monolayer WSSe (S side down) on PtTe by ML-r2SCAN+rVV10 with HSE06 band edges (remark: this method failed a lab check) => ΦBn 0.8 eV
AlxGa1−xSb (x = 0.4375)/In0.75Al0.25As0.75Sb0.25 heterojunction on GaSb(001) by ML-HSE06 + SOC (remark: this method failed a lab check) => valence band discontinuity ΔEv (positive if higher in Al0.4375Ga0.5625Sb) 0.3 eV